Machine-learning estimates, not calculations

Calculations on a BaBr₂(001)/Tm₂O₂S(0001) stack with surrogate r2SCAN+rVV10 yield a work of separation of 0.43 J/m².
With surrogate r2SCAN+rVV10, we obtain for a TiC(100)/VTc(111) stack a work of separation of 3.27 J/m².
With surrogate r2SCAN+rVV10, we obtain for a SrHg(111)/TaMoN(001) stack a work of separation of 1.13 J/m².
Calculations on a BaS(100)/Cu₂CdGeTe₄(001) stack with surrogate r2SCAN+rVV10 yield a work of separation of 0.67 J/m².
With surrogate r2SCAN+rVV10, we obtain for an Au(111)/PrMg(100) stack a work of separation of 2.9 J/m².
With surrogate r2SCAN+rVV10, we obtain for a GdSb(100)/Mg(101̄0) stack a work of separation of 1.33 J/m².
With surrogate r2SCAN+rVV10, we obtain for a MoN(112̄0)/YOF(0001) stack (remark: this method failed a lab check: work of separation) a work of separation of 0.72 J/m².
Calculations on a Mo₂B(101)/Cu(100) stack with surrogate r2SCAN+rVV10 yield a work of separation of 3.57 J/m².
Calculations on a K(110) coating on Zr-terminated CaZrO₃(010) with surrogate r2SCAN+rVV10 (remark: this method failed a lab check: a work of adhesion's change between two substrates) yield a work of separation of 0.62 J/m².
Calculations on a KAuO₂(010)/CaHBr(001) stack with surrogate r2SCAN+rVV10 yield a work of separation of 0.11 J/m².
Calculations on P63/mmc Lu(10-10) on Fm-3m TiC(100) with surrogate r2SCAN+rVV10 yield a work of separation of 2.83 J/m².
With surrogate r2SCAN+rVV10, we obtain for a Cr₂AlC(0001)/TaGe₂(0001) stack a work of separation of 5.2 J/m².
With surrogate r2SCAN+rVV10, we obtain for a CuZn(110) coating on ScB₂(101̄1) (remark: this method has passed no lab check, and failed one on pairs that react) a work of separation of 2.69 J/m².
With surrogate r2SCAN+rVV10, we obtain for a Tc(0001)/In₂Ge₂O₇(010) stack (remark: this method failed a lab check: work of separation) a work of separation of 1.87 J/m².
With surrogate r2SCAN+rVV10, we obtain for a CdP₂(010)/SrCaSn(100) stack a work of separation of 1.66 J/m².
Calculations on a NbRu(111)/Y₂BiO₂(103) stack with surrogate r2SCAN+rVV10 yield a work of separation of 2.43 J/m².